ML estimates for materials that may not exist

Compound; Space group; Theory; Total infrared intensity [km/mol]
Rb2Si4O9; P63/m, #176; ML-r²SCAN; 11500
C5H5AgN2O2; P21/c, #14; ML-r²SCAN+rVV10 and r²SCAN; 3444
ErAlCrIn4F12; P-1, #2; ML-r²SCAN+U and HSE06; 6488
Sr3GeO; P2221, #17; ML-r²SCAN+rVV10 and r²SCAN; 2721
Cs3MnCrO8; R3m, #160; ML-r²SCAN; 4695
CaPrScO4; I4mm, #107; ML-r²SCAN; 6949
Co5MnSe8; F-43m, #216; ML-r²SCAN and HSE06; 664
Ac2MoO6; I41/acd, #142; ML-r²SCAN; 7435
MgMn3O7; R-3, #148; ML-r²SCAN+U and HSE06; 9895
Ra3Sr3B2As2O6; Pc, #7; ML-r²SCAN; 10771
Be4Cd7TeO13; Cm, #8; ML-r²SCAN+U and HSE06; 16713
RbBaAsS4; Pnma, #62; ML-r²SCAN+rVV10 and r²SCAN; 1353
MnHfF6; C2/m, #12; ML-r²SCAN+U and HSE06; 2592
Ca4Cd2Si3S3N12; C2; ML-r²SCAN; 23906
CrCu3Mo2O12; Pnma, #62; ML-r²SCAN+U and HSE06; 16505
SrAlH5; P21/c, #14; ML-r²SCAN; 14008
Ni(NO3)2; P63/m, #176; ML-r²SCAN+U and HSE06; 5043
MoAsOF9; P21/c; ML-r²SCAN+rVV10 and r²SCAN; 2997
CoB3O6; P21/c, #14; ML-r²SCAN; 12128
PbCdF6; R-3, #148; ML-r²SCAN+U and HSE06; 1661
La2PdO4Se; Pbcm, #57; ML-r²SCAN; 6114
BiAs3S6; R-3m, #166; ML-r²SCAN+rVV10 and r²SCAN; 10983
Ba2Nb2AsPS12; I-4m2, #119; ML-r²SCAN; 4423
Ba6MoC4N6; Pmn21, #31; ML-r²SCAN; 16610